Machine-learning estimates, not calculations

film of Ca₃PN (110) (Pm3̄m) on BeSiN₂ (010) (Pna2₁); ML-estimated r2SCAN+rVV10; ideal work of separation: 1.08 J/m^2